Surrogate-model predictions (not first-principles results).

- In0.1875Ga0.8125As0.5P0.5/In0.5625Al0.0625Ga0.375P interface, (110) orientation, at the in-plane lattice constant of InP: ML-HSE06 + SOC estimated Eg(first layer) 0.7 eV
- In0.1875Al0.8125As0.1875Sb0.8125/Al0.3125Ga0.6875Sb on GaAs(001): ML-HSE06 + SOC estimated Eg(first layer) 0.7 eV
- In0.25Al0.75P/Si0.46875Ge0.53125 on GaAs(110): ML-HSE06 + SOC estimated Eg(first layer) 2.1 eV
- InGaAs (62.5% In)/InGaSb (43.75% In) interface, (001) orientation, at the in-plane lattice constant of Zn0.375Cd0.625Se: ML-HSE06 + SOC estimated Eg(first layer) 0.49 eV
- AlSb/Al0.375Ga0.625As0.4375Sb0.5625 on GaSb(001): ML-HSE06 + SOC estimated Eg(first layer) 1.4 eV
- In0.625Al0.0625Ga0.3125As/In0.0625Al0.875Ga0.0625As interface, (001) orientation, at the in-plane lattice constant of In0.5Al0.5As: ML-HSE06 + SOC estimated Eg(first layer) 0.6 eV
- AlP/ZnMgSe (93.75% Zn) interface, (001) orientation, at the in-plane lattice constant of GaAs: ML-HSE06 + SOC estimated Eg(first layer) 1.9 eV
- In0.1875Al0.8125As0.6875P0.3125/InGaAs (87.5% In) interface, (110) orientation, at the in-plane lattice constant of Ge: ML-HSE06 + SOC estimated Eg(first layer) 1.9 eV
- In0.75Ga0.25As0.3125P0.6875/InAlAs (25% In) interface, (001) orientation, at the in-plane lattice constant of GaAs: ML-HSE06 + SOC estimated Eg(first layer) 1.2 eV
- AlGaAs (37.5% Al)/GeSn (12.5% Sn) interface, (001) orientation, at the in-plane lattice constant of InP: ML-HSE06 + SOC estimated Eg(first layer) 1.2 eV
- SiGe (62.5% Ge)/Al0.6875Ga0.3125As0.9375P0.0625 interface, (001) orientation, at the in-plane lattice constant of Ge: ML-HSE06 + SOC estimated Eg(first layer) 0.8 eV
- InAs/GaAsP (6.25% P) interface, (001) orientation, at the in-plane lattice constant of GaAs0.8125P0.1875: ML-HSE06 + SOC estimated Eg(first layer) 0.34 eV
- Hg0.625Cd0.375Te/Hg0.375Cd0.625S0.25Te0.75 on CdTe(001): ML-HSE06 + SOC estimated Eg(first layer) 0.17 eV
- In0.375Ga0.625As0.375Sb0.625/InPSb (43.75% Sb) interface, (001) orientation, at the in-plane lattice constant of Al0.8125Ga0.1875Sb: ML-HSE06 + SOC estimated Eg(first layer) 0.21 eV
- Si0.125Ge0.875/Zn0.75Cd0.25S on Ge(110): ML-HSE06 + SOC estimated Eg(first layer) 0.8 eV
- SiGe (28.125% Ge)/SiGe (40.625% Ge) interface, (110) orientation, at the in-plane lattice constant of GaAs: ML-HSE06 + SOC estimated Eg(first layer) 0.9 eV
- In0.75Al0.25As/InP on InP(110): ML-HSE06 + SOC estimated Eg(first layer) 0.9 eV
- InAlSb (18.75% In)/InP interface, (001) orientation, at the in-plane lattice constant of GaSb: ML-HSE06 + SOC estimated Eg(first layer) 1.3 eV
- Zn0.0625Mg0.9375S0.5625Se0.4375/Al0.6875Ga0.3125As0.625Sb0.375 interface, (001) orientation, at the in-plane lattice constant of InP: ML-HSE06 + SOC estimated Eg(first layer) 3.6 eV
- Al0.75Ga0.25As0.5625Sb0.4375/CdTe interface, (001) orientation, at the in-plane lattice constant of AlAs0.4375Sb0.5625: ML-HSE06 + SOC estimated Eg(first layer) 1.5 eV
- AlAsSb (81.25% Sb)/AlAsSb (87.5% Sb) interface, (110) orientation, at the in-plane lattice constant of In0.25Al0.75As: ML-HSE06 + SOC estimated Eg(first layer) 0.8 eV
- InAlN (18.75% In)/InGaN (12.5% In) interface, (0001) orientation, at the in-plane lattice constant of Mg0.0625Zn0.9375O: ML-HSE06 + SOC estimated Eg(first layer) 3.7 eV
- In0.1875Al0.25Ga0.5625N/InAlN (25% In) interface, (0001) orientation, at the in-plane lattice constant of AlN: ML-HSE06 + SOC estimated Eg(first layer) 2.9 eV
- MgSSe (6.25% Se)/AlAsP (93.75% P) interface, (001) orientation, at the in-plane lattice constant of GaAs: ML-HSE06 + SOC estimated Eg(first layer) 4.3 eV
- GaSb/InAlAs (87.5% In) interface, (001) orientation, at the in-plane lattice constant of In0.1875Ga0.8125P: ML-HSE06 + SOC estimated Eg(first layer) 0.37 eV
- Al0.75Ga0.25As0.5625P0.4375/In0.25Al0.75As0.3125P0.6875 interface, (001) orientation, at the in-plane lattice constant of AlAs0.875Sb0.125: ML-HSE06 + SOC estimated Eg(first layer) 1.7 eV
- Al0.4375Ga0.5625As0.625Sb0.375/In0.9375Al0.0625As0.3125P0.6875 on InP(001): ML-HSE06 + SOC estimated Eg(first layer) 1.3 eV
- In0.75Ga0.25As0.4375P0.5625/InGaP (87.5% In) interface, (001) orientation, at the in-plane lattice constant of InP: ML-HSE06 + SOC estimated Eg(first layer) 1.0 eV
- Al0.375Ga0.625As0.9375P0.0625/GaAs on AlAs(001): ML-HSE06 + SOC estimated Eg(first layer) 1.8 eV
- In0.875Al0.125P/AlAs0.1875Sb0.8125 on AlSb(001): ML-HSE06 + SOC estimated Eg(first layer) 0.8 eV
- GaAsSb (43.75% Sb)/InGaP (81.25% In) interface, (001) orientation, at the in-plane lattice constant of In0.375Al0.625As: ML-HSE06 + SOC estimated Eg(first layer) 0.8 eV
- In0.5625Al0.4375As0.8125Sb0.1875/In0.5Ga0.5As0.4375Sb0.5625 interface, (001) orientation, at the in-plane lattice constant of InAs: ML-HSE06 + SOC estimated Eg(first layer) 0.8 eV